Estimated by a model fitted to DFT

rutile SnO2, Nb_Sn substitution paired with P on the O site; ML-estimated HSE06 (remark: shallow levels aren't counted); E_C − ε(+2/+1) 1.12 eV
cubic BN, complex of C replacing a N atom and interstitial F; ML-HSE06 (remark: shallow levels aren't counted); transition level below conduction band (+2/+1) 5.68 eV
wurtzite AlN (space group P63mc), Mn on Al's site next to W on Al's site; ML-predicted HSE06 (remark: shallow levels aren't counted); energy of the -1/-2 transition below the conduction band bottom 0.27 eV
rutile TiO2, F atom occupying an O site paired with Sn at a Ti site; estimated HSE06 (remark: shallow levels aren't counted); CBM-referenced depth of ε(+1/0) 0.34 eV
4H-SiC, beryllium in place of one carbon atom paired with fluorine replacing a carbon atom; ML-HSE06 (remark: shallow levels aren't counted); transition level below conduction band (+2/+1) 2.88 eV
hexagonal La2O3, nearest-neighbour pair of an extra Cl atom between lattice sites and one Sc atom in place of a host La atom; surrogate HSE06 (remark: shallow levels aren't counted); CBM-referenced depth of ε(0/-1) 2.63 eV
cubic Sc2O3 (space group Ia-3), one Mo atom in place of a host Sc atom and an empty O lattice site side by side; ML-HSE06 (remark: shallow levels aren't counted); E_C − ε(+2/+1) 2.25 eV
diamond cubic Si, first-neighbour pair formed by an extra Na atom between lattice sites and a single Cl interstitial; ML-estimated HSE06 (remark: shallow levels aren't counted); transition level below conduction band (+2/+1) 0.44 eV
α-quartz GeO2 (space group P3121), nearest-neighbor pair of hafnium at a germanium site and a C_O substitution; ML-predicted HSE06 (remark: shallow levels aren't counted); transition level below conduction band (+3/+2) 4.43 eV
bixbyite In2O3 (space group Ia-3), complex of beryllium substituting for indium and a N_O substitution; surrogate HSE06 (remark: shallow levels aren't counted); ε(+3/+2) measured down from the conduction band edge 1.38 eV
wurtzite GaN, Nb on Ga's site next to interstitial K; estimated HSE06 (remark: shallow levels aren't counted); transition level below conduction band (+3/+2) 1.59 eV
litharge-type SnO, complex of substitutional In on the Sn sublattice and Si on the O site; ML-HSE06 (remark: shallow levels aren't counted); +4/+3 thermodynamic level below the CBM 0.53 eV